Rough figures, taken from calculations and perturbed at random

We ran approximate DFT-HSE06 on a C–vacancy defect pair (C_S–V_S) in 2H-MoS2 and found that its (2−/1−) double acceptor level above the valence band is 1.56 eV.
We ran approximate DFT-HSE06 on Zn on Ga's site next to a vacancy of Ga in wurtzite GaN [P63mc] (remark: Zn_Ga–v_Ga(+1) can rearrange into a lower defect; the host may rearrange around Zn_Ga–v_Ga(+1); Zn_Ga–v_Ga(0) can rearrange into a lower defect; the host may rearrange around Zn_Ga–v_Ga(0); Zn_Ga–v_Ga can rearrange into a lower defect) and found that its (0/1+) donor level above the valence band is 0.97 eV.
When a vacancy–H defect pair (V_O–H_i) in bixbyite Sc2O3 is calculated with approximate DFT-HSE06 (remark: the atom fills the vacancy), the (0/1+) donor level above the valence band is 4.86 eV.
When Be on Ga's site next to interstitial H in zinc-blende GaAs [F-43m] is calculated with approximate DFT-HSE06 (remark: at or just beyond a band edge in HSE06), the (2−/0) transition level above the valence band is 1.26 eV.
We ran approximate DFT-HSE06 on a divacancy (V2) (V_Ge–V_Ge) in diamond-cubic Ge [Fd-3m] (remark: v_Ge–v_Ge(0) may not be converged) and found that its (2−/0) transition level above the valence band is 0.51 eV.
When a Be–Cl defect pair (Be_Ga–Cl_O) in beta-Ga2O3 is calculated with approximate DFT-HSE06, the (0/1+) donor level above the valence band is 0.5 eV.
We ran approximate DFT-HSE06 on N on O's site next to a vacancy of O in Si2N2O [Cmc21] (remark: at or just beyond a band edge in HSE06) and found that its (3−/2−) triple acceptor level above the valence band is 6.91 eV.
When a N–vacancy defect pair (N_O–V_O) in MgO [Fm-3m] is calculated with approximate DFT-HSE06, the (1−/0) acceptor level above the valence band is 3.84 eV.
When a Ge–vacancy defect pair (Ge_Al–V_Al) in wurtzite AlN [P63mc] is calculated with approximate DFT-HSE06, the (1−/0) acceptor level above the valence band is 1.73 eV.
When an Al–N defect pair (Al_Ge–N_O) in tetragonal GeO2 is calculated with approximate DFT-HSE06 (remark: Al_Ge–N_O(+4) may not be converged; Al_Ge–N_O(+3) has rearranged away from the named sites), the (3+/4+) transition level above the valence band is 1.25 eV.
When an Al–Ta defect pair (Al_Hf–Ta_Hf) in HfZrO4 [Pc] (chemically ordered alloy) is calculated with approximate DFT-HSE06 (remark: some electrons of Al_Hf–Ta_Hf(-4) may be the host's own; Al_Hf–Ta_Hf(-4) may not be converged; some electrons of Al_Hf–Ta_Hf(-5) may be the host's own; Al_Hf–Ta_Hf(-5) may not be converged), the (5−/4−) transition level above the valence band is 5.71 eV.
When C on O's site next to Sr on Zr's site in monoclinic ZrO2 [P21/c] is calculated with approximate DFT-HSE06, the (0/2+) transition level above the valence band is 3.36 eV.
We ran approximate DFT-HSE06 on a B–Si defect pair (B_C–Si_C) in 4H-SiC (remark: at or just beyond a band edge in HSE06) and found that its (1+/2+) double donor level above the valence band is -0.3 eV.
When a Ga–Y defect pair (Ga_Sn–Y_Sn) in tetragonal SnO is calculated with approximate DFT-HSE06, the (0/2+) transition level above the valence band is 0.41 eV.
We ran approximate DFT-HSE06 on an Al dopant on an Y site (Al_Y) in cubic Y2O3 and found that its (1+/2+) double donor level above the valence band is 0.32 eV.
We ran approximate DFT-HSE06 on a B–Ga defect pair (B_Si–Ga_Si) in quartz (SiO2) [P3221] and found that its (2−/1−) double acceptor level above the valence band is 3.88 eV.
When Be on C's site next to interstitial H in C [Fd-3m] is calculated with approximate DFT-HSE06 (remark: at or just beyond a band edge in HSE06), the (0/1+) donor level above the valence band is -0.59 eV.
When a B–H defect pair (B_N–H_i) in hexagonal BN is calculated with approximate DFT-HSE06 (remark: B_N–H_i(-3) may not be converged; at or just beyond a band edge in HSE06), the (3−/1−) transition level above the valence band is 5.34 eV.
When a Mg–Li defect pair (Mg_Hf–Li_i) in monoclinic HfO2 [P21/c] is calculated with approximate DFT-HSE06 (remark: at or just beyond a band edge in HSE06), the (2−/1−) double acceptor level above the valence band is 5.47 eV.
When B on Si's site next to P on Si's site in HfSiO4 [I41/amd] is calculated with approximate DFT-HSE06, the (2−/0) transition level above the valence band is 5.67 eV.
When a C dopant on an O site (C_O) in α-Al2O3 is calculated with approximate DFT-HSE06 (remark: C_O(+4) may not be converged), the (3+/4+) transition level above the valence band is 1.1 eV.